Calculated results with some random noise added

Compound; Space group; Case; Theory; Remark; Result
diamond cubic Si; -; B–Si defect pair (B_Si–Si_i); approximate hybrid DFT (HSE06); -; binding energy of the complex (positive if bound) for B_Si′ + Si_i^{×} → (B_Si–Si_i)′ 0.71 eV
cubic GaAs; -; Se–Te defect pair (Se_As–Te_As); approximate hybrid DFT (HSE06); -; binding energy of the complex (positive if bound) for Se_As^{•} + Te_As^{•} → (Se_As–Te_As)^{••} -0.11 eV
cuprite (Cu2O); -; N–vacancy defect pair (N_O–Vac_O); approximate hybrid DFT (HSE06); -; binding energy of the complex (positive if bound) for neutral defects -0.58 eV
monoclinic HfO2; P2_1/c; La–Y defect pair (La_Hf–Y_Hf); approximate hybrid DFT (HSE06); "the host may rearrange around La_Hf–Y_Hf(+1); a lower state of La_Hf–Y_Hf(+1) may be missing; the host may rearrange around La_Hf(+1)"; binding energy of the complex (positive if bound) for La_Hf^{•} + Y_Hf^{×} → (La_Hf–Y_Hf)^{•} 0.93 eV
beta-Ga2O3; C2/m; Ca–In defect pair (Ca_Ga–In_Ga); approximate hybrid DFT (HSE06); -; binding energy of the complex (positive if bound) for Ca_Ga^{×} + In_Ga^{×} → (Ca_Ga–In_Ga)^{×} 0.09 eV
rhombohedral LaAlO3; R-3c; Si on Al's site next to Si on Al's site; approximate hybrid DFT (HSE06); -; binding energy of the complex (positive if bound) for Si_Al^{•} + Si_Al^{•} → (Si_Al–Si_Al)^{••} -0.21 eV
wurtzite GaN; P63mc; In on Ga's site next to interstitial F; approximate hybrid DFT (HSE06); "In_Ga–F_i can rearrange into a lower defect; F_i can rearrange into a lower defect"; binding energy of the complex (positive if bound) for neutral defects 0.18 eV
4H-SiC; -; complex of Mg at the Si position and vanadium at the Si position; approximate hybrid DFT (HSE06); -; binding energy of the complex (positive if bound) for Mg_Si′ + vanadium_Si^{•} → (Mg_Si–vanadium_Si)^{×} 1.24 eV
monoclinic ZrO2; P21/c; Nb on Zr's site next to interstitial F; approximate hybrid DFT (HSE06); "Nb_Zr–F_i(+2) can rearrange into a lower defect; Nb_Zr–F_i(+2) is lower with its parts further apart; Nb_Zr–F_i can rearrange into a lower defect; the host may rearrange around Nb_Zr–F_i(+2); F_i(+1) can rearrange into a lower defect; F_i can rearrange into a lower defect"; binding energy of the complex (positive if bound) for Fermi level at the host's own trapped hole's level -0.22 eV
fluorite CaF2; -; calcium divacancy (Vac_Ca–Vac_Ca); approximate hybrid DFT (HSE06); the host may rearrange around v_Ca–v_Ca(-2); binding energy of the complex (positive if bound) for Vac_Ca′ + Vac_Ca′ → (Vac_Ca–Vac_Ca)′′ 1.02 eV
hexagonal La2O3; P-3m1; Al–F defect pair (Al_La–F_O); approximate hybrid DFT (HSE06); "a level of Al_La–F_O(-1) may be missing; a level of F_O(0) may be missing"; binding energy of the complex (positive if bound) for Al_La′ + F_O^{×} → (Al_La–F_O)′ 0.53 eV
HfZrO4; Pc; Al on Hf's site next to Y on Hf's site, an ordered alloy; approximate hybrid DFT (HSE06); the host may rearrange around Al_Hf–Y_Hf(0); binding energy of the complex (positive if bound) for Al_Hf^{×} + Y_Hf^{×} → (Al_Hf–Y_Hf)^{×} 1.04 eV
α-Al2O3; R-3c; Si on Al's site next to Si on Al's site; approximate hybrid DFT (HSE06); -; binding energy of the complex (positive if bound) for Si_Al^{•} + Si_Al^{•} → (Si_Al–Si_Al)^{••} -0.53 eV
argutite (GeO2); -; F–Sb defect pair (F_O–Sb_Ge); approximate hybrid DFT (HSE06); -; binding energy of the complex (positive if bound) for F_O^{•} + Sb_Ge^{•} + 2 e⁻ → (F_O–Sb_Ge)^{×} -0.45 eV
quartz (SiO2); P3_221; Hf–Li defect pair (Hf_Si–Li_i); approximate hybrid DFT (HSE06); -; binding energy of the complex (positive if bound) for neutral defects 1.21 eV
zinc-blende InP; F-43m; Se on P's site next to a vacancy of In; approximate hybrid DFT (HSE06); "Se_P–v_In can rearrange into a lower defect; v_In(0) can rearrange into a lower defect; the host may rearrange around v_In(0); v_In can rearrange into a lower defect"; binding energy of the complex (positive if bound) for neutral defects 1.95 eV
Ga1 In1 O4 Zn1; P2/m; Mg–W defect pair (Mg_Zn–W_In), ordered alloy structure; approximate hybrid DFT (HSE06); -; binding energy of the complex (positive if bound) for Mg_Zn^{×} + W_In^{•} → (Mg_Zn–W_In)^{•} 0.01 eV
alpha-BeO; -; oxygen divacancy (Vac_O–Vac_O); approximate hybrid DFT (HSE06); v_O–v_O(-4) may not be converged; binding energy of the complex (positive if bound) for Vac_O′′ + Vac_O′′ → (Vac_O–Vac_O)′′′′ 0.4 eV
2H-WSe2; P63/mmc; Cl on Se's site next to a vacancy of Se; approximate hybrid DFT (HSE06); -; binding energy of the complex (positive if bound) for neutral defects 1.42 eV
β-Si3N4; -; B–O defect pair (B_Si–O_i); approximate hybrid DFT (HSE06); "B_Si–O_i(0) can rearrange into a lower defect; B_Si–O_i can rearrange into a lower defect"; binding energy of the complex (positive if bound) for B_Si^{×} + O_i^{×} → (B_Si–O_i)^{×} 1.36 eV
diamond-cubic Ge; -; B–Sn defect pair (B_Ge–Sn_Ge); approximate hybrid DFT (HSE06); -; binding energy of the complex (positive if bound) for neutral defects 0.16 eV
bixbyite In2O3; Ia-3; Zn on In's site next to Zr on In's site; approximate hybrid DFT (HSE06); -; binding energy of the complex (positive if bound) for Zn_In′ + Zr_In^{•} → (Zn_In–Zr_In)^{×} 0.59 eV
wurtzite ZnO; -; Al–H defect pair (Al_Zn–H_i); approximate hybrid DFT (HSE06); -; binding energy of the complex (positive if bound) for Al_Zn^{•} + H_i^{•} → (Al_Zn–H_i)^{••} -0.8 eV
molybdenite (MoS2); P6_3/mmc; P–P defect pair (P_S–P_S); approximate hybrid DFT (HSE06); P_S–P_S(0) has its parts in two layers; binding energy of the complex (positive if bound) for P_S′ + P_S′ + 2 h⁺ → (P_S–P_S)^{×} 0.49 eV